Approximate values from a learned model for possibly hypothetical materials.

tetragonal Sr2Ag2TeSeF2 (P4mm, tetragonal) / ML-r2SCAN meta-GGA / maximum piezoelectric coupling k² for the thickness mode 0.0 %
monoclinic ordered AuSe0.5S0.5 (Cm, monoclinic) / ML-r2SCAN+rVV10 and r2SCAN / maximum piezoelectric coupling k² for the thickness mode 1.8 %
triclinic Pb4Ge3MnO12 (P1, triclinic) / ML-r2SCAN meta-GGA / maximum piezoelectric coupling k² for the thickness mode 12.6 %
Ba4Sc2SnP6 (I-42d) / ML-r2SCAN meta-GGA / maximum piezoelectric coupling k² for the thickness mode 0.3 %